Predictions of a model fitted to DFT (not simulated directly)

[ML-r2SCAN+rVV10] cubic Mn2Mo5Rh5Se16 [F-43m]: isotope-pure κ_ph at T = 300 K, averaged over directions (BTE, r2SCAN) = 6.8 W/(m·K)
[ML-r2SCAN] Ca3NbO5 [P21/c], at 300 K: κ_lat without phonon-isotope scattering = 3.3 W/(m·K)
[ML-r2SCAN] tetragonal LaCdAsO [P4/nmm], absolute temperature 300 K: κ_lat without phonon-isotope scattering = 4.2 W/(m·K)
[ML-r2SCAN] monoclinic K2Mg2PoO6 [C2/m]: isotope-pure κ_ph at T = 300 K, averaged over directions (BTE, r2SCAN) = 5.5 W/(m·K)